Estimates from a network trained on simulations for materials that may not exist

compound  symmetry  functional  absorption of a small sphere in water (400 to 700 nm) [μm²/μm³]
Ge1 Ir4 Sb3 Sr2  P4̄m2  ML-DFT (r2SCAN)  23.7
Ba3 Ge2 Li3 Zn1  P6₃/mmc  ML-DFT (r2SCAN)  19.6
Ti3Cu3Ni2Pd3Pt  F-43m  ML-DFT (r2SCAN)  10.6
Ag7 Ca1 Cu4 In3  P4̄2m  ML-DFT (r2SCAN)  22.1
Bi3 S1 Se2 Y6  C2/m  ML-r2SCAN+rVV10  14.1
Ga2 Pt4 Sn1  P4₂/mnm  ML-DFT (r2SCAN)  16.4
Ti2V2FeBi2Ru  Amm2  ML-DFT (r2SCAN)  9.7
VPtCoIr  Pmmm  ML-DFT (r2SCAN)  7.41
Ag1 Ga5 Zr6  Immm  ML-DFT (r2SCAN)  14.3
Au9 Ir1 La5 Sn42 Sr14  P4/m  ML-DFT (r2SCAN)  15.5
Al4 Be6 Nb3 Ta2  Imm2  ML-DFT (r2SCAN)  13.4
VCoGe3Pt2Au4  Cmcm  ML-DFT (r2SCAN)  13.5
YTi2Ni8  C2/m  ML-DFT (r2SCAN)  11.7
Y6Ga5Ge  P2/m  ML-DFT (r2SCAN)  13.5
Al4 Ba2 Dy1 Si6 Zn2  R3m  ML-DFT (r2SCAN)  9.9
Ga1 Hf4 Pd1  I422  ML-DFT (r2SCAN)  19.3
FeNi2Ag  I4/mmm  ML-DFT (r2SCAN)  14.3
W1 Zr1  P6₃/mmc  ML-DFT (r2SCAN)  11.4
La3Au4Zn2  P63mc  ML-DFT (r2SCAN)  26.8
Cu1 Nb4 Se6 Te2  I4̄2m  ML-r2SCAN+rVV10  9.4
Ge3 Hf1 Pt4 Sc2  P4̄m2  ML-DFT (r2SCAN)  11.2
Ba7 Ca1 In4 Pd8  C2/m  ML-DFT (r2SCAN)  25.9
Co1 Hf1 Pt6  P4/mmm  ML-DFT (r2SCAN)  9.4
Ca1 La1 Pd5 Si2  P4/mmm  ML-DFT (r2SCAN)  20.2